Neural-network predictions for possibly hypothetical materials (not calculations)

At the ML-r²SCAN with HSE06 band edges level, a film of Zr$_{2}$Rh on diamond(100) (remark: this method failed a lab check) shows an n-type Schottky barrier of 4.07 eV. At the ML-r²SCAN with HSE06 band edges level, a film of Sm on GaAs(100) (remark: this method failed a lab check; 4f levels left out) shows an n-type Schottky barrier of 0.20 eV. At the ML-r²SCAN with HSE06 band edges level, a film of LaH$_{2}$ on c-BN(110) (remark: this method failed a lab check) shows an n-type Schottky barrier of 2.18 eV. At the ML-r²SCAN with HSE06 band edges level, a film of YS on ZnO(000$\bar{1}$) (remark: this method failed a lab check) shows an n-type Schottky barrier of 0.14 eV. According to ML-r²SCAN with HSE06 band edges, a film of TaB on Ge(100) (remark: this method failed a lab check) has an n-type Schottky barrier of 0.61 eV. According to ML-r²SCAN with HSE06 band edges, a film of ZrRuSi on 3C-SiC(110) (remark: this method failed a lab check) has an n-type Schottky barrier of 0.50 eV. According to ML-r²SCAN with HSE06 band edges, CoZn13 on Si(001), with segregated Ga (remark: this method failed a lab check) has an n-type Schottky barrier of 0.55 eV. At the ML-r²SCAN with HSE06 band edges level, a film of NiZn on AlGaN$_{2}$(0001) (remark: this method failed a lab check) shows an n-type Schottky barrier of 1.74 eV. At the ML-r²SCAN with HSE06 band edges level, a film of NiB on GaN(10$\bar{1}$0) (remark: this method failed a lab check) shows an n-type Schottky barrier of 0.87 eV. At the ML-r²SCAN with HSE06 band edges level, a film of FePt on In$_{2}$AsP(110) (remark: this method failed a lab check) shows an n-type Schottky barrier of -0.05 eV. According to ML-r²SCAN with HSE06 band edges, ZrNi2Ga on InGaAs2(110) (remark: this method failed a lab check) has an n-type Schottky barrier of -0.22 eV. According to ML-r²SCAN with HSE06 band edges, YCu5 on c-BN(110) (remark: this method failed a lab check) has an n-type Schottky barrier of 2.56 eV. According to ML-r²SCAN with HSE06 band edges, V3Pt on CdZnTe2(110) (remark: this method failed a lab check) has an n-type Schottky barrier of 0.48 eV. At the ML-r²SCAN with HSE06 band edges level, a film of Hf on diamond(100) (remark: this method failed a lab check) shows an n-type Schottky barrier of 3.83 eV. At the ML-r²SCAN with HSE06 band edges level, ScNiSi on AlN(000-1) (remark: this method failed a lab check) shows an n-type Schottky barrier of 2.08 eV. According to ML-r²SCAN with HSE06 band edges, a film of PdCu$_{3}$ on diamond(110) (remark: this method failed a lab check) has an n-type Schottky barrier of 4.09 eV. At the ML-r²SCAN with HSE06 band edges level, a film of CrB on AlGaSb$_{2}$(001) (remark: this method failed a lab check) shows an n-type Schottky barrier of 0.48 eV. At the ML-r²SCAN with HSE06 band edges level, a film of MoNi$_{4}$ on ZnTe(001) (remark: this method failed a lab check) shows an n-type Schottky barrier of 1.48 eV. According to ML-r²SCAN with HSE06 band edges, a film of Mo$_{8}$P$_{5}$ on β-Ga$_{2}$O$_{3}$(100) (remark: this method failed a lab check) has an n-type Schottky barrier of 0.64 eV. According to ML-r²SCAN with HSE06 band edges, Hf2Pd on Ga2AsP(001) (remark: this method failed a lab check) has an n-type Schottky barrier of 0.88 eV. At the ML-r²SCAN with HSE06 band edges level, TiTe on c-BN(001) (remark: this method failed a lab check) shows an n-type Schottky barrier of 2.87 eV. According to ML-r²SCAN with HSE06 band edges, InBi on AlGaN2(000-1) (remark: this method failed a lab check) has an n-type Schottky barrier of 2.76 eV. According to ML-r²SCAN with HSE06 band edges, TaNi2Ga on GaN(10-10) (remark: this method failed a lab check) has an n-type Schottky barrier of 0.87 eV. According to ML-r²SCAN with HSE06 band edges, a film of TiGa$_{3}$ on N-terminated diamond(110) (remark: this method failed a lab check) has an n-type Schottky barrier of 2.49 eV.